ML estimates for real and hypothetical materials.

Calculations on IrLa$_2$Pt in Amm2, #38 with ML-r²SCAN yield a plasma frequency ω$_p$ of 4.62 eV.

With ML-r²SCAN, we obtain for IrPdSnTa in F$\bar{4}$3m, #216 a plasma frequency ω$_p$ of 3.29 eV.

With ML-r²SCAN, we obtain for Ca6Al3Ni2Te3Pt4 in C2/m a plasma frequency ω$_p$ of 2.93 eV.

With ML-r²SCAN, we obtain for AuBa$_3$Sb$_4$Sr$_2$ in Pmm2, #25 a plasma frequency ω$_p$ of 1.49 eV.

Calculations on Co3LaYZn in Pm with ML-r²SCAN yield a plasma frequency ω$_p$ of 1.98 eV.

Calculations on ordered Ba$_{0.5}$Sr$_{1.5}$HfAu$_3$ in P$\bar{4}$m2, #115 with ML-r²SCAN yield a plasma frequency ω$_p$ of 3.57 eV.

Calculations on Ga$_4$La$_2$MnSi$_3$ in P$\bar{4}$m2, #115 with ML-r²SCAN yield a plasma frequency ω$_p$ of 2.73 eV.

Calculations on Mg$_3$Rh$_4$Sc in R$\bar{3}$m, #166 with ML-r²SCAN yield a plasma frequency ω$_p$ of 5.94 eV.